Estimated by a model fitted to DFT

A S_Si-W_Si pair in zincblende SiGe (long-range-ordered alloy) was studied in ML-HSE, where its binding energy (> 0 is attractive) for neutral pair from neutral constituents equals 0.5 eV.